Surrogate-model predictions

compound & method & work of separation per unit area [J/m²] \\
\hline
SrMg₂As₂(0001)/Pb₂OClF(111) interface & estimated r2SCAN+rVV10 & 0.94 \\